Machine-learning estimates, not calculations

orthorhombic Zr₂Se (100)/C49 HfGe₂ (010) stack / ML-estimated r2SCAN+rVV10 / ideal work of separation 2.4 J/m2
P6/mmm LaGa2(10-11) on Fm-3m Co(111) / ML-estimated r2SCAN+rVV10 / ideal work of separation 2.84 J/m2
R-3m HgIn(10-14) on I4/mmm NbGa3(101) / ML-estimated r2SCAN+rVV10 / ideal work of separation 1.93 J/m2
face-centered cubic Pt (111)/cubic KMgF₃ (100) stack / ML-estimated r2SCAN+rVV10 (remark: this method failed a lab check: work of separation) / ideal work of separation 0.65 J/m2
β-BeO₂H₂ (011)/rhombohedral RbNdSe₂ (10-11) stack / ML-estimated r2SCAN+rVV10 / ideal work of separation 0.44 J/m2
hexagonal Ru (10-10)/orthorhombic AlTaO₄ (010) stack / ML-estimated r2SCAN+rVV10 (remark: this method failed a lab check: work of separation) / ideal work of separation 1.7 J/m2
Sc (0001)/PdSi (011) (MnP structure) / ML-estimated r2SCAN+rVV10 (remark: this method has passed no lab check, and failed one on pairs that react) / ideal work of separation 3.85 J/m2
Fm-3m ThO2(111) on Cmcm AgCuS(100) / ML-estimated r2SCAN+rVV10 / ideal work of separation 0.66 J/m2